| formula | symmetry | case | method | remark | result |
|---|---|---|---|---|---|
| BiScO<sub>3</sub>/BiGa<sub>x</sub>Lu<sub>1−x</sub>O<sub>3</sub> (x = 0.5) interface on a (001) SrTiO<sub>3</sub> substrate | - | - | an ML model of a dielectric-dependent hybrid + spin-orbit coupling | this method failed a lab check | valence band lineup (BiScO<sub>3</sub> measured from BiGa<sub>0.5</sub>Lu<sub>0.5</sub>O<sub>3</sub>) -0.01 eV |
| InSe<sub>3</sub> | No. 1 | neutral vacancy on the In sublattice, In-rich | ML-r2SCAN | - | energy of formation 2.47 eV |
| TlGa<sub>26</sub>As<sub>27</sub> | No. 216 | - | ML-GW (G0W0 from r2SCAN) | - | predicted energy band gap 1.16 eV |
| P6/mmm TaB<sub>2</sub> (10-11) on a P4/mbm Hf<sub>3</sub>Si<sub>2</sub> (110) substrate | - | - | ML-r2SCAN+rVV10 | this method failed a lab check | ideal work of separation (W<sub>sep</sub>) 4.09 J/m^2 |
| TiMo | No. 38 | - | ML-PBEsol + spin-orbit coupling | - | resistivity ρ at 300 K 33.6 uOhm cm |
| amorphous GeWInO<sub>x</sub> (Ge:W:In = 75:17:8) | - | - | ML-r2SCAN+rVV10 | a learned potential made the glass | energy of formation ΔE<sub>f</sub> -1.80 eV per atom |
| rock-salt gallium antimonide | - | (100) facet | ML-r2SCAN | - | work function Φ 4.58 eV |
| gallium oxybromide | No. 62 | - | ML-r2SCAN+rVV10 | - | bulk modulus B<sub>0</sub> 34.7 GPa |
| ytterbium dodecaboride | No. 225 | - | ML-r2SCAN | - | G-modulus 210 GPa |
| ErAs on c-BN(001) | - | - | ML-r2SCAN with HSE06 band edges | this method failed a lab check; 4f levels left out | electron injection barrier 3.68 eV |
| LiMnIr<sub>3</sub> | No. 164 | - | ML-r2SCAN | - | G-modulus 111 GPa |
| BiPd<sub>2</sub>Zn<sub>4</sub> | No. 139 | - | ML-r2SCAN | - | bulk modulus B<sub>0</sub> 101 GPa |
| Ta<sub>10</sub>Tl<sub>3</sub>Bi<sub>9</sub>Te<sub>18</sub>Se<sub>4</sub> | No. 160 | - | ML-r2SCAN+rVV10 | - | isotope-pure κ<sub>ph</sub> at room temperature, averaged over directions (BTE, r2SCAN) 0.83 W/(m K) |
| CaTi<sub>5</sub>InAg<sub>2</sub>Pd | No. 64 | - | ML-r2SCAN | - | predicted energy band gap 0.00 eV |
| K2MgCoF6 | P4/mmm | - | ML-r2SCAN+U | without LO-TO splitting | top zone-centre optical mode 515 cm-1 |
| In<sub>3</sub>BSb<sub>4</sub> | No. 215 | Sb-on-In antisite | ML-HSE06 | further charges may be stable | (0/+) charge transition level above the VBM 0.48 eV |
| Li3MgScAl4Se10 | Imm2 | - | ML-r2SCAN | - | static ε<sub>r</sub> 10.4 |
| ZrTi<sub>2</sub>AlCo | No. 81 | - | ML-r2SCAN | - | bare plasma frequency ω<sub>pl</sub> 2.05 eV |
| P63/mmc Zr2N2S(0001) on P3121 Te(10-10) | - | - | ML-r2SCAN+rVV10 with HSE06 band edges | - | valence band lineup (Zr<sub>2</sub>N<sub>2</sub>S measured from Te) -1.02 eV |
| CuSeB<sub>2</sub> | No. 38 | (110) facet | ML-r2SCAN | - | work function Φ 4.88 eV |
| ordered MgTe<sub>0.75</sub>S<sub>0.25</sub> | No. 160 | - | ML-r2SCAN and r2SCAN+rVV10 | - | static ε<sub>r</sub> 7.2 |
| PbSnO<sub>3</sub>/NaTa<sub>x</sub>Sb<sub>1−x</sub>O<sub>3</sub> (x = 0.5) interface on a (001) NaNbO<sub>3</sub> substrate | - | - | an ML model of a dielectric-dependent hybrid + spin-orbit coupling | this method failed a lab check | valence band lineup (PbSnO<sub>3</sub> measured from NaTa<sub>0.5</sub>Sb<sub>0.5</sub>O<sub>3</sub>) 1.30 eV |
| CaCu<sub>3</sub>O<sub>4</sub> | No. 10 | - | ML-r2SCANh | - | formation energy from the elements -1.39 eV per atom |
| TaN (001) (rock salt structure)–Pd (001) interface | - | - | ML-r2SCAN+rVV10 | this method failed a lab check | separation work 3.72 J/m^2 |
| amorphous YHfAlO<sub>x</sub> (Y:Hf:Al = 45:40:15) | - | - | ML-r2SCAN+rVV10 | a learned potential made the glass | mass density (ρ) 6.77 g/cm^3 |
| TlSbTeO6 | P-31c | - | ML-r2SCAN | - | electron band mass 0.51 m0 |
| RbZnBrCl<sub>2</sub> | No. 127 | - | ML-r2SCAN | - | ε<sub>∞</sub> (r2SCAN) 3.03 |
| Ca<sub>2</sub>Fe<sub>9</sub>Se<sub>13</sub> | No. 12 | (001) facet | ML-r2SCAN | - | work function Φ 5.08 eV |
| SrPd<sub>2</sub>Au | No. 63 | - | ML-PBEsol + spin-orbit coupling | - | resistivity ρ at 300 K 13.6 uOhm cm |
| P-62m CaP (10-10)/P-3m1 SnSe<sub>2</sub> (0001) heterostructure | - | - | ML-r2SCAN+rVV10 with HSE06 band edges | - | valence band lineup (CaP measured from SnSe<sub>2</sub>) 0.73 eV |
| V<sub>5</sub>As<sub>4</sub>Pb<sub>2</sub>O<sub>21</sub> | No. 35 | - | ML-r2SCAN | - | G-modulus 69 GPa |
| KV2AgO4F4 | Pbcm | - | ML-r2SCANh | without LO-TO splitting | top zone-centre optical mode 1023 cm-1 |